Estimated by a model fitted to DFT

- wurtzite GaN, nearest-neighbour configuration of a single B atom replacing Ga and an interstitial Cu atom: ML-HSE06 binding energy (positive if they attract) (B_Ga(0) + Cu_i(+2) → B_Ga–Cu_i(+2)) 0.99 eV
- monoclinic HfO2, Al_Hf-Sr_Hf pair: ML-predicted HSE06 binding energy (positive if they attract) (between neutral defects) 1.73 eV
- molybdenite (MoS2) (P63/mmc), yttrium on the molybdenum site next to substitutional yttrium on the molybdenum sublattice: ML-estimated HSE06 binding energy of the pair in charge state -3 -0.55 eV
- quartz-type GeO2, Na_Ge substitutional defect immediately neighbouring Se at a site normally held by O: estimated HSE06 binding energy (positive if they attract) (Fermi level at the conduction band's bottom) 0.81 eV
- 4H-SiC, nearest-neighbor pair of Te substituting for C and F on the Si site: surrogate HSE06 energy gain upon F_Si(-2) + Te_C(0) → F_Si–Te_C(-2) 4.46 eV
- α-SnO, single F atom replacing O as a nearest neighbour of a single La atom replacing Sn: ML-HSE06 energy gain upon F_O(+1) + La_Sn(-1) → F_O–La_Sn(0) 0.47 eV
- c-Si, Sb_Si substitution beside a Lu_Si substitution: surrogate HSE06 energy gain upon Lu_Si(-1) + Sb_Si(+1) → Lu_Si–Sb_Si(0) 0.58 eV
- HfZrO4 (Pc), boron atom occupying a hafnium site paired with a lanthanum atom occupying a zirconium site, an ordered alloy: estimated HSE06 complex binding energy for total charge -2 0.61 eV
- hafnon (HfSiO4), Al_Hf-Be_i complex: ML-HSE06 defect-pair binding energy for Al_Hf(-1) + Be_i(+2) → Al_Hf–Be_i(+1) 1.87 eV
- monoclinic ZrO2, Cl at a site normally held by O immediately neighbouring the P_Zr substitutional defect: ML-HSE06 binding energy of the pair in charge state +5 0.4 eV
- diamond-cubic Ge (Fd-3m), Hf_Ge-In_Ge pair: estimated HSE06 binding energy at E_F = the conduction band's bottom -0.07 eV
- zinc-blende InP, extra Cu atom between lattice sites and substitutional Mg on the In site side by side: estimated HSE06 charge-neutral pair binding energy 1.83 eV